tetragonal PdSiO$_{4}$ (space group P$\bar{4}$m2, tetragonal) / ML-r2SCAN+rVV10 / effective hole mass: 2.56 m₀
trigonal NbYNa$_{2}$CsF$_{10}$ (space group P3, trigonal) / ML-r²SCAN / effective hole mass: 45 m₀
monoclinic Rb$_{2}$HPO$_{4}$·2H$_{2}$O (space group P2$_{1}$/c, monoclinic) / ML-r²SCAN / effective hole mass: 27.5 m₀
orthorhombic Bi$_{2}$TlRb$_{2}$F$_{10}$ (space group Pmmm, orthorhombic) / ML-r²SCAN / effective hole mass: 3.4 m₀
monoclinic C$_{7}$H$_{17}$AgO$_{10}$ (space group P2$_{1}$, monoclinic) / ML-r2SCAN+rVV10 / effective hole mass: 9.0 m₀
triclinic C$_{10}$H$_{10}$Br$_{6}$Cl$_{2}$O$_{2}$Po (space group P$\bar{1}$, triclinic) / ML-r2SCAN+rVV10 / effective hole mass: 5.2 m₀
triclinic Zr$_{8}$InBi$_{15}$O$_{40}$ (space group P1, triclinic) / ML-r2SCAN, without spin-orbit coupling, averaged at 300 K, over all directions / avg. m$_{h}$*: 3.4 m₀
monoclinic PbGaF$_{5}$ (space group C2/c, monoclinic) / ML-r2SCAN+U / effective hole mass: 2.87 m₀
triclinic Mg$_{3}$Pr$_{3}$Rb$_{2}$CsTe$_{3}$S$_{6}$ (space group P1, triclinic) / ML-r2SCAN+rVV10, without spin-orbit coupling, averaged at 300 K, over all directions / avg. m$_{h}$*: 1.00 m₀
Ba2Sc2Ag2Se3S3 (space group P21/m) / ML-r2SCAN+rVV10 / effective hole mass: 0.67 m₀
monoclinic TiInCu$_{3}$S$_{4}$ (space group P2$_{1}$/m, monoclinic) / ML-r²SCAN / effective hole mass: 1.44 m₀
monoclinic C$_{6}$H$_{8}$MnN$_{10}$S$_{2}$ (space group P2$_{1}$/c, monoclinic) / ML-r2SCAN+rVV10 / effective hole mass: 12.4 m₀
monoclinic RbHoC$_{2}$O$_{6}$ (space group C2/c, monoclinic) / ML-r²SCAN / effective hole mass: 3.9 m₀
Ni2GaTaO6 (space group R3) / ML-r2SCAN+U / effective hole mass: 5.2 m₀
CsRb3Ba4F16 (space group C2/c) / ML-r²SCAN / effective hole mass: 12.9 m₀
NaPt2Te3 (space group P-3m1) / ML-r2SCAN+rVV10 / effective hole mass: 0.67 m₀
monoclinic S$_{5}$H$_{4}$O$_{4}$N$_{2}$ (space group C2/c, monoclinic) / ML-r2SCAN+rVV10 / effective hole mass: 5.0 m₀
orthorhombic SbSF$_{3}$ (space group Pmm2, orthorhombic) / ML-r2SCAN+rVV10 / effective hole mass: 1.76 m₀
orthorhombic GeOF$_{2}$ (space group Pnna, orthorhombic) / ML-r2SCAN+rVV10 / effective hole mass: 8.8 m₀
Al2Ga2TeC2S (space group P-4m2), carriers: both / ML-HSE06 with spin-orbit coupling where it matters, averaged at 300 K, over all directions / ⟨m$_{h}$*⟩ (HSE06): 0.46 m₀
monoclinic Co$_{2}$MgSrF$_{8}$ (space group P2/m, monoclinic) / ML-r2SCAN+U / effective hole mass: 33 m₀
TmPO4 (space group I41/amd) / ML-r²SCAN / effective hole mass: 2.89 m₀
orthorhombic SnBaSb$_{2}$S$_{6}$ (space group Pmn2$_{1}$, orthorhombic) / ML-r2SCAN+rVV10 / effective hole mass: 1.08 m₀
trigonal Ni$_{3}$VCs$_{4}$Ge$_{4}$Cl$_{24}$ (space group P312, trigonal) / ML-r2SCAN+U+rVV10 / effective hole mass: 24.2 m₀
trigonal PbTlCsBr$_{6}$ (space group P312, trigonal) / ML-r2SCAN+rVV10 / effective hole mass: 11.1 m₀
MgSrZr2Se6 (space group C2/c) / ML-r²SCAN / effective hole mass: 0.77 m₀
monoclinic OsYNaH$_{6}$ (space group Cm, monoclinic) / ML-r²SCAN / effective hole mass: 8.8 m₀
trigonal Ge$_{10}$H$_{12}$S$_{4}$ (space group P$\bar{3}$, trigonal) / ML-r2SCAN+rVV10 / effective hole mass: 0.81 m₀
orthorhombic WInGdO$_{6}$ (space group Pna2$_{1}$, orthorhombic) / ML-r²SCAN / effective hole mass: 6.6 m₀
SrY8Hf3Tl6Se22 (space group I-4) / ML-r2SCAN+rVV10 / effective hole mass: 0.81 m₀
KTmZrSe4 (space group P-1) / ML-r2SCAN+rVV10 / effective hole mass: 0.62 m₀
monoclinic Hg$_{8}$H$_{4}$Pt$_{2}$BrN$_{5}$ (space group C2/c, monoclinic) / ML-r2SCAN+rVV10 / effective hole mass: 1.13 m₀